Approximate values: calculated results with some random noise added.

The table lists the approximate r²SCAN segregation energy E_seg from the In0.5Ga0.5P interior for the Se-for-As or Se-for-P substitution at the heterointerface of In0.5Ga0.5P on (001)-oriented GaAs (at a coverage of 0.78 × 10¹⁴ atoms cm⁻²) as 0.0 eV.
Q: What is the approximate HSE06 segregation energy E_seg from the GaAs interior for substitutional C on the As site at the In0.25Ga0.75As/GaAs(001) interface (at a coverage of 1.56 × 10¹⁴ atoms cm⁻²)? A: about -0.07 eV.
When an interfacial Zn_Ge or Zn_Si defect in the Si0.5Ge0.5/Si(001) heterostructure (at a coverage of 1.69 × 10¹⁴ atoms cm⁻²) (remark: the alloy is an ordered stand-in) is treated with approximate r²SCAN, the segregation energy E_seg from the Si0.5Ge0.5 interior is about 0.08 eV.
Based on approximate r²SCAN, the interfacial segregation energy (Ge bulk reference) for phosphorus substituted for germanium or silicon at the interface of Ge grown on Si(110) (at a coverage of 1.59 × 10¹⁴ atoms cm⁻²) is estimated at about -0.05 eV.
The approximate r²SCAN data give the segregation energy E_seg from the GaAs interior for Li as an interstitial at the interface of GaAs on Ge(001) (0.78×10¹⁴ per cm²) as -0.3 eV.
The approximate HSE06 prediction for the segregation energy E_seg from the GaN interior of Bi in place of N at the interface of In0.25Ga0.75N on GaN(0001) (2.85×10¹⁴ per cm²) is -0.68 eV.
For interstitial Li at the Si0.75Ge0.25/Si(001) interface (at a coverage of 1.69 × 10¹⁴ atoms cm⁻²) (remark: the alloy is an ordered stand-in), approximate HSE06 gives the interfacial segregation energy (Si bulk reference) as about 0.0 eV.
The short answer is that the approximate r²SCAN segregation energy E_seg from the GaAs interior for Sc in place of Al or Ga at the interface of Al0.5Ga0.5As on GaAs(001) (1.56×10¹⁴ per cm²) is about -0.11 eV.
